Calculated results with some random noise added

The N_Se-V_Se pair in bulk 2H-WSe2 was studied in approximate HSE06 (remark: N_Se–v_Se(-2) has its parts in two layers), where its -1/-2 thermodynamic level below the CBM equals 0.14 eV.